Machine-learned estimates follow: all values approximate what the named method would give, and none is a calculation or measurement. Some random noise has been added.

For the relaxed adhesion energy (work per area to split the interface, minimized over which surface keeps the impurity) of TiAl(101) bonded to CaO(001) with 8.8 atoms/nm² of Al in between (remark: this method failed a lab check: a work of adhesion's change between two substrates), ML-r2SCAN+rVV10 yields about 1.1 J/m².
Estimated bulk-to-interface segregation energy for an extra Hf atom between lattice sites at the junction of AuSn (relaxed from COD 1510301) and Si(001) (remark: an idealized interface) (ML-r2SCAN): about -2.3 eV.
The entry for one Ga atom in place of a host Mo atom paired with an adsorbed H atom at nearest-neighbour distance in ML MoSe2 (remark: all defects neutral) records the ML-HSE06 defect-defect binding energy as 1.63 eV.
The ML-r2SCAN data give the interfacial segregation energy for a substitutional S atom at the buried interface of Hf5Si3-covered Ge(001) (remark: an idealized interface) as -3.9 eV.
Result for an interface holding 6.1e14 atoms/cm² of H between Nb(110) and LaScO3(010) (remark: not checked against measurements), ML-r2SCAN level, film-substrate work of separation (including relaxation, with the impurity remaining on the surface where it is more stable): 1.5 J/m².
Our ML-r2SCAN estimate of the relaxed work of separation (impurity left on the energetically preferred surface) for the Pd(111)/MoB(112) interface after the addition of 11.3 atoms/nm² of Cl (remark: not checked against measurements) is 0.7 J/m².
For the relaxed film-substrate work of separation for Pb(111) on YF3(111) with 1.7 atoms/nm² of Cl between them (remark: this method failed a lab check: a work of adhesion's change between two substrates), the ML-r2SCAN+rVV10 value is about 0.33 J/m².
The entry for Ga on a host lattice site at the boundary between Si(001) and a film of NbNi3 (remark: an idealized interface) records the ML-r2SCAN bulk-to-interface segregation energy as -1.12 eV.
For In(101)/V-terminated VB2(0001) with 1.3e15 H atoms per square centimetre between film and substrate (remark: not checked against measurements), ML-r2SCAN gives the impurity-modified work of separation as about 0.67 J/m².
Using ML-HSE06, we find that the binding energy (positive if they attract) (between neutral defects) for Sb on Zn's site next to interstitial Sc in InGaZnO4 (P2/m, an ordered alloy) is -0.7 eV.
In ML-r2SCAN, the dopant segregation energy (positive if the dopant prefers the semiconductor interior to every interface site) associated with interstitial Zr at the interface that Si(110) forms with LaGe (remark: an idealized interface) is -2.51 eV.
Next is a single W interstitial at the interface of Pb on SiGe(110) (remark: an idealized interface), where ML-r2SCAN puts the interfacial dopant segregation energy at -0.7 eV.
The ML-r2SCAN functional places the energy of segregation (dopant at the optimal interface site minus dopant in the semiconductor) for a single Be atom replacing Si at the buried interface of V3Si-covered Si(110) (remark: an idealized interface) at about -1.3 eV.
For the complex binding energy (neutral pair from neutral constituents, positive if bound) for Ga on Si's site next to interstitial Co in zinc-blende SiGe (F-43m, an ordered alloy), the ML-HSE06 value is 0.9 eV.
At the ML-r2SCAN level, the energy of segregation (dopant at the optimal interface site minus dopant in the semiconductor) for NiGe on Si(001) with the B_Si substitutional defect at the interface (remark: an idealized interface) is about -0.6 eV.
